Crystal	Symmetry	Functional	Electron effective mass [m_0]
RbTaV2O8	I-4m2	ML-r²SCAN+U	1.04